Read every value below as a machine-learned estimate of what the stated method would give, not as a calculation or measurement. Some random noise has been added.

The association energy for neutral defects (positive = bound) for the Se$_{\mathrm{Si}}$–Na$_{\mathrm{i}}$ pair in diamond cubic silicon (#227), according to ML-predicted HSE06, is about 0.7 eV.
At the ML-predicted HSE06 level, the interstitial trapping energy for the defect in Si made by adding one lithium atom in an interstitial position to a complex of one vacancy and three Zn on adjoining lattice sites (remark: all defects neutral) is 1.3 eV.
For the complex formed when an interstitial hafnium atom joins a vacant site bordered by one Mg in substitutional positions in α-germanium (remark: all defects neutral), the ML-predicted HSE06 stepwise interstitial binding energy is 2.9 eV.
The value we adopt for the ML-predicted HSE06 interstitial binding energy (relative to the existing neutral cluster and a distant neutral interstitial, positive if bound) of the defect in elemental silicon-I made by adding an extra iron atom between lattice sites to a monovacancy with four P substituted in its first shell is 2.5 eV.
Here the binding energy (positive if they attract) (between neutral defects) for Al on Si's site next to interstitial Nb in diamond cubic Si (Fd-3m) is given by ML-predicted HSE06 as 1.64 eV.
In this work, the binding energy (positive if they attract) (between neutral defects) for a vacancy of Ge next to Mn on Si's site in zinc-blende SiGe (F-43m, an ordered alloy) at the ML-predicted HSE06 level is 2.1 eV.
The short answer is that the ML-predicted HSE06 pair binding energy (positive if bound) for neutral pair from neutral constituents for a gold-for-silicon substitution paired with hydrogen in an interstitial position in zinc-blende SiGe (F-43m, ordered mixed crystal) is 1.1 eV.
This section concerns Cu on Si's site next to In on Si's site in diamond cubic Si (Fd-3m), whose binding energy (positive if they attract) (between neutral defects) in ML-predicted HSE06 is 0.7 eV.
Using ML-predicted HSE06, we find that the incremental interstitial binding energy for one fluorine atom in an interstitial position added to a complex of one vacancy and four Ga on adjoining lattice sites in Ge (remark: all defects neutral) is 2.8 eV.
Modelling the defect in α-germanium made by adding cobalt at an interstitial site to a complex of one vacancy and two B on adjoining lattice sites with ML-predicted HSE06, one finds that the trap binding energy (last interstitial only, all species neutral, positive if trapped) is 3.3 eV.
If ML-predicted HSE06 is used for sodium at an interstitial site attached to a vacancy with three Al on neighbouring lattice sites in Ge, the resulting attachment energy (one extra neutral interstitial joining a neutral cluster, positive if bound) is 1.33 eV.
The short answer is that the ML-predicted HSE06 E$_{bind}$ (neutral defects, positive = bound) for the Cr-La pair (Cr$_\text{i}$–La$_\text{Ge}$) in diamond-cubic germanium is 1.92 eV.
The ML-predicted HSE06 functional places the binding energy (neutral pair from neutral constituents, positive means attraction) for a complex of a substitutional Cd impurity at the Si site and a substitutional La impurity at the Ge site in zinc-blende SiGe (an ordered alloy) at about 1.37 eV.
Property: pairing energy (positive = bound) for neutral pair from neutral constituents; system: Ru on Si's site next to interstitial Zr in diamond cubic Si (Fd-3m); ML-predicted HSE06 value: about 2.0 eV.
According to ML-predicted HSE06, the interstitial detachment energy (cost of moving the added interstitial far from the cluster, all species neutral) for diamond cubic silicon containing interstitial tungsten attached to a monovacancy with four B substituted in its first shell equals 4.2 eV.
The ML-predicted HSE06 result for the pairing energy for neutral pair from neutral constituents (positive means attraction) of the complex formed by Ru on a lattice site and In on a lattice site (Ru_Si–In_Si) in Si is -0.02 eV.
For Ca incorporated on the Ge sublattice adjacent to Na incorporated on the Si sublattice (CaGe–NaSi) in zinc-blende SiGe (F-43m, #216, ordered alloy), the binding energy of the complex for neutral defects (positive if bound) at the ML-predicted HSE06 level of theory is 2.8 eV.
